Rough figures, taken from calculations and perturbed at random

Q: What does approximate HSE06 hybrid DFT give for a hafnium–oxygen divacancy in HfZrO4 (No. 7) (ordered mixed crystal) (remark: v_Hf–v_O(-4) may not be converged)?
A: The E(−4/−3) - E_VBM is 5.33 eV.

Q: What does approximate HSE06 hybrid DFT give for F at the N position adjacent to P at the N position in wurtzite GaN?
A: The binding energy (F_N⁰ + P_N⁰ -> (F_N–P_N)⁰, positive means attraction) is 0.94 eV.